Machine-learning estimates, not calculations

Task: estimate the ML-r²SCAN+rVV10 result for Mo3Al2C(100) [P4132] deposited on FeBO3(10-14) [R-3c] (remark: this method failed a lab check: work of separation).
Answer: work of interfacial separation 2 J/m2